Machine-learning estimates, not calculations

crystal & functional & remark & ideal work of separation (W$_{sep}$) [J m-2] \\
\hline
NaCl (100) with a V$_{8}$N (100) overlayer & ML-r2SCAN+rVV10 & this method failed a lab check: work of separation & 0.56 \\
CdCN$_{2}$ (01$\bar{1}$2) with a Mo$_{3}$B$_{2}$ (100) overlayer & ML-r2SCAN+rVV10 & this method failed a lab check: work of separation & 1.64 \\
Mo$_{2}$C (111) with an Os (0001) overlayer & ML-r2SCAN+rVV10 & - & 4.74 \\
KI (100) with a CaMg$_{2}$N$_{2}$ (0001) overlayer & ML-r2SCAN+rVV10 & - & 0.27 \\
Ti$_{2}$AlN (0001) with a Ni$_{3}$Ge (111) overlayer & ML-r2SCAN+rVV10 & - & 5.29 \\
tetragonal BaTiO$_{3}$ (100) with a NbRh$_{3}$ (100) overlayer & ML-r2SCAN+rVV10 & this method failed a lab check: work of separation & 3.38 \\
P6/mmm LaZn5(0001) on Pnma LaGaO3(110) & ML-r2SCAN+rVV10 & this method failed a lab check: work of separation & 1.31 \\
LuNiSb (110) with a Lu (10$\bar{1}$1) overlayer & ML-r2SCAN+rVV10 & this method failed a lab check: work of separation & 2.51 \\